Crystal, Space group, Method, Mean acoustic wave velocity [km s⁻¹]
Sr2MgP2, Cmc21, ML-r2SCAN+rVV10, 3.4